compound	space group	case	theory	remark	result
K6HfMg2Te7	P-3, no. 147	-	ML-r2SCAN and r2SCAN+rVV10	-	static ε_r 8.9
Ra2Cd2Te3Se	C2/c, no. 15	Se_i, under the most favorable growth conditions for the defect	ML-r2SCAN+rVV10 with HSE06 band edges	further charges may be stable	formation energy ΔE_f with the Fermi level at the center of the bandgap 1.06 eV
BaO(100) [Fm-3m] grown on Ba2ZnBi2(010) [Ibam]	-	-	ML-r2SCAN+rVV10	this method failed a lab check	work of separation 0.50 J/m2
Zn2Ta2O7	Fd-3m, no. 227	T/K = 300	ML-DFT-r2SCAN	-	lattice thermal conductivity without isotope scattering 1.85 W/(m K)
Cu2V3O8	C2/m, no. 12	T/K = 300	ML-r2SCAN+U	-	lattice thermal conductivity without isotope scattering 2.92 W/(m K)
PbO homobilayer	-	-	ML-r2SCAN+rVV10	this method failed a lab check	work of separation 0.352 J/m2
YIr/Ga2AsP(001) contact	-	-	ML-DFT-r2SCAN	-	energy per unit interface area -0.30 J/m2
YMg(111) [Pm-3m] on a CuInSe2(110) [I-42d] substrate	-	-	ML-r2SCAN+rVV10 with HSE06 band edges	this method failed a lab check	n-type Schottky barrier height -0.15 eV
(013) YMgCo2Cr2 surface	Imm2, no. 44	-	ML-DFT-r2SCAN	-	E_surf 1.65 J/m2
(112) Er5Tl3 surface	I4/mcm, no. 140	-	ML-DFT-r2SCAN	-	work function φ 3.26 eV
Au alloyed with Cr (T = 500 K)	-	-	ML-DFT-r2SCAN	-	free energy change per solute atom on segregation from the bulk to grain boundaries -0.09 eV
GeO2(10-10) [P3_121] on a Sc2O3(110) [Ia-3] substrate	-	-	ML-r2SCAN+rVV10 with HSE06 band edges	-	valence band discontinuity ΔE_v (positive if higher in GeO2) -0.75 eV